Estimates for ideal, clean interfaces

film of ZrTe (112̄0) on Pt (110) by ML-predicted r²SCAN+rVV10 -> work of interfacial separation 3.85 J/m^2
film of Hf₂S (101̄2) on Ag₂BaGeS₄ (001) by ML-predicted r²SCAN+rVV10 (remark: this method failed a lab check: work of separation) -> work of interfacial separation 2.74 J/m^2
I4/mmm ZrH2(101) on P63/mmc Co(10-11) by ML-predicted r²SCAN+rVV10 -> work of interfacial separation 3.08 J/m^2
film of CoSi₂ (110) on MgF₂ (110) by ML-predicted r²SCAN+rVV10 (remark: this method failed a lab check: work of separation) -> work of interfacial separation 0.56 J/m^2
film of Zr₂Si (001) on Li (110) by ML-predicted r²SCAN+rVV10 -> work of interfacial separation 1.95 J/m^2
film of Bi₂O₃ (010) on LaNbO₄ (010) by ML-predicted r²SCAN+rVV10 -> work of interfacial separation 0.5 J/m^2
film of Co₂FeAl (111) on Rb₂PtCl₆ (111) by ML-predicted r²SCAN+rVV10 (remark: this method failed a lab check: work of separation) -> work of interfacial separation 1.21 J/m^2
RuB₂ (210) (ruthenium diboride structure) covered by CuZn (110) by ML-predicted r²SCAN+rVV10 (remark: this method has passed no lab check, and failed one on pairs that react) -> work of separation (WoS) 2.94 J/m^2
MgB₂ (101̄1) (aluminium diboride structure) covered by Pd (111) by ML-predicted r²SCAN+rVV10 (remark: this method has passed no lab check, and failed one on pairs that react) -> work of separation (WoS) 3.84 J/m^2
film of LaPb₃ (110) on NaHoS₂ (0001) by ML-predicted r²SCAN+rVV10 (remark: this method failed a lab check: work of separation) -> work of interfacial separation 0.96 J/m^2
film of ZnSnSb₂ (110) on CsCuO (110) by ML-predicted r²SCAN+rVV10 -> work of interfacial separation 0.38 J/m^2
film of PtCoO₂ (011̄2) on Cu₂GeTe₃ (010) by ML-predicted r²SCAN+rVV10 -> work of interfacial separation 1.28 J/m^2